A fitted model's guesses for materials that may not exist (not calculations)

Calculations on C21H30AlF6Sb in R3 with ML-r²SCAN+rVV10 shifted to the HSE06 gap yield a birefringence Δn at long wavelengths of 0.051. Calculations on Ba11Nb3V3Se26 in C2/m with ML-r²SCAN+rVV10 shifted to the HSE06 gap yield a photon energy hν at the 10 per micron onset of direct absorption of 1.50 eV. With ML-r²SCAN+rVV10, we obtain for AgAuCdSiSe4 in I-4 a bulk modulus under hydrostatic loading of 58 GPa. Calculations on Cd2ZnTe2S in Cmc21 with ML-r²SCAN+rVV10 yield a mean vibrational frequency of 134 cm-1.